# Estimates from a network trained on simulations for possibly hypothetical materials

1. orthorhombic ordered YAl₀.₇₅In₂.₂₅Pd₄ in Pmmm, #47: ML-DFT (r2SCAN) solar energy absorption of an opaque layer 36.1 %